ML estimates for possibly hypothetical materials (not first-principles results)

ML-DFT-r2SCAN run on monoclinic lutetium scandium rhenium nitride (Lu₂Sc₄ReN₈) (space group C2/m), (101̄)-oriented surface finished: surface energy = 1.21 J/m2
ML-DFT-r2SCAN run on HfGa₂/CdSe(101̄0) finished: interface energy = 0.44 J/m²
ML-DFT-r2SCAN run on CaNiMnGe2 (space group P4/nmm) finished: estimated band gap = 0.00 eV
ML-HSE06+SOC run on junction between InₓGa₁₋ₓAs (x = 0.5) and GaAs₁₋ₓPₓ (x = 0.1875) grown on AlP₀.₅Sb₀.₅(001) (remark: this method failed a lab check) finished: electron barrier from the first layer into the second = 0.34 eV